Machine-learning estimates, not calculations

## B4 ZnO, nearest-neighbor pair of a Zr atom occupying a Zn site and substitutional Cd on the Zn sublattice
surrogate HSE06 results
E_B (neutral): 0.12 eV

## zinc-blende InP, complex of a single P vacancy and the Na interstitial at nearest-neighbour separation
ML-estimated HSE06 results
E_B (neutral): 1.06 eV

## Si-I, single Be atom replacing Si with Mn at an interstitial site as its nearest neighbour
surrogate HSE06 results
E_B (neutral): 3.47 eV

## zinc-blende AlAs, Zn_Al substitutional defect with an extra O atom between lattice sites as its nearest neighbour
surrogate HSE06 results
binding energy with the Fermi level at the valence band's top: 0.01 eV

## HfSiO4 (I41/amd), K occupying one Si site paired with Ga at a site normally held by Si at nearest-neighbour distance
ML-predicted HSE06 results
fixed-charge binding energy (q = +1): 0.87 eV

## cubic BAs (F-43m), one Si atom in place of a host B atom and an interstitial K atom on neighbouring sites
ML-predicted HSE06 results
equilibrium binding energy at mid-gap: -0.41 eV

## HfZrO4 (Pc), Ca at a site normally held by Hf in the first coordination shell of an interstitial Fe atom, an ordered alloy
ML-predicted HSE06 results
binding energy (positive if they attract) (Ca_Hf(-2) + Fe_i(0) → Ca_Hf–Fe_i(-2)): 0.3 eV

## bixbyite Y2O3, nearest-neighbor pair of selenium on the oxygen site and substitutional hafnium on the yttrium sublattice
ML-estimated HSE06 results
association energy for Hf_Y(+1) + Se_O(+2) → Hf_Y–Se_O(+3): -0.24 eV

## wurtzite GaN, Lu_Ga-Ta_Ga complex
ML-estimated HSE06 results
binding energy of the pair in charge state +1: 0.25 eV

## rhombohedral LaAlO3, complex of Sn at a La site and a W atom occupying an Al site
estimated HSE06 results
fixed-charge binding energy for Sn_La(+1) + W_Al(+2) → Sn_La–W_Al(+3): 0.04 eV

## 2H-WSe2 (P63/mmc), P on Se's site next to interstitial Na
ML-HSE06 results
binding energy (positive if they attract) (Fermi level at the conduction band's bottom): 0.53 eV

## SiGe, ordered as zinc blende (the real alloy is random), nearest-neighbor pair of a Cu interstitial and a B_Si substitution
surrogate HSE06 results
binding energy (positive if they attract) (between neutral defects): 1.61 eV

## InGaZnO4 (P2/m), Sn_Zn substitutional defect adjacent to P at a site normally held by Zn, an ordered alloy
surrogate HSE06 results
binding energy with the Fermi level at the valence band's top: -1.61 eV

## 4H-SiC, extra Li atom between lattice sites and a single Ge atom replacing C on neighbouring sites
ML-predicted HSE06 results
binding energy (positive if they attract) (Ge_C(0) + Li_i(-1) → Ge_C–Li_i(-1)): 0.36 eV

## MgO (Fm-3m), Be on Mg's site next to interstitial Cr
ML-HSE06 results
energy released by the reaction Be_Mg(0) + Cr_i(+3) → Be_Mg–Cr_i(+3): 1.05 eV

## cubic diamond (C), nearest-neighbour pair of a single Pt atom replacing C and one N atom in an interstitial position
ML-HSE06 results
binding energy for E_F pinned at the valence band's top: 1.4 eV

## zinc-blende GaAs (F-43m), first-neighbour pair formed by the Sb-on-Ga substitution and the Mg-on-Ga substitution
surrogate HSE06 results
complex binding energy with E_F at the conduction band's bottom: 0.54 eV

## θ-Al2O3, Ni on the Al sublattice paired with a vacancy left by a missing Al atom at nearest-neighbour distance
ML-estimated HSE06 results
E_B (neutral): 0.82 eV

## diamond-cubic Ge (Fd-3m), substitutional Se on the Ge sublattice beside Bi substituting for Ge
ML-HSE06 results
binding energy associated with Bi_Ge(+1) + Se_Ge(+2) → Bi_Ge–Se_Ge(+3): -0.58 eV

## β-Si3N4, one Sn atom in place of a host Si atom in the first coordination shell of a single Ge atom replacing Si
estimated HSE06 results
binding energy (positive if they attract) (Fermi level at the conduction band's bottom): -2 eV

## monoclinic HfO2, beryllium in place of one hafnium atom paired with a Sc_Hf substitution
ML-predicted HSE06 results
energy released by the reaction Be_Hf(0) + Sc_Hf(-1) → Be_Hf–Sc_Hf(-1): 0.6 eV

## cubic Sc2O3 (Ia-3), Ag on Sc's site next to interstitial Fe
estimated HSE06 results
complex binding energy, Ag_Sc(-1) + Fe_i(+2) → Ag_Sc–Fe_i(+1): 2.06 eV

## β-Ga2O3, complex of Cl in place of one O atom and Nb in place of one Ga atom
ML-estimated HSE06 results
binding energy with pair and constituents neutral: -0.03 eV

## antiferrodistortive TiSrO<sub>3</sub>, complex formed by the vanadium interstitial and Al on the Ti site
ML-HSE06 results
binding energy (positive if they attract) (Fermi level at the conduction band's bottom): 0.19 eV

## α-quartz SiO2, single Ag atom replacing Si adjacent to N at a site normally held by O
ML-estimated HSE06 results
energy lowering upon pairing, Ag_Si(-2) + N_O(-1) → Ag_Si–N_O(-3): -0.41 eV

## hexagonal GeO2, Cl on O's site next to I on O's site
ML-predicted HSE06 results
binding energy, neutral complex from neutral partners: 0.61 eV

## zircon, ZrSiO4, Ge on Zr's site next to P on Zr's site
estimated HSE06 results
binding energy (positive if they attract) (Ge_Zr(-2) + P_Zr(-1) → Ge_Zr–P_Zr(-3)): 0.06 eV

## hexagonal La2O3, one Mn atom in an interstitial position immediately neighbouring C at a site normally held by O
ML-HSE06 results
complex binding energy for total charge -1: 1.44 eV

## rutile TiO2, complex of one B atom in place of a host Ti atom and Be substituting for Ti at nearest-neighbour separation
estimated HSE06 results
binding energy of the -1 complex: 0.64 eV

## ceria (CeO2) (Fm-3m), Na on Ce's site next to interstitial Li
estimated HSE06 results
binding energy (attraction positive) for Na_Ce(-1) + Li_i(+1) → Na_Ce–Li_i(0): 0.82 eV

## 2H-MoS2 (P63/mmc), complex of a missing S atom and an extra, interstitial Co atom
surrogate HSE06 results
complex binding energy, v_S(-1) + Co_i(0) → v_S–Co_i(-1): 1.63 eV

## rutile SnO2 (P42/mnm), Li_Sn-Nb_Sn complex
ML-HSE06 results
binding energy (positive if they attract) (between neutral defects): 3.15 eV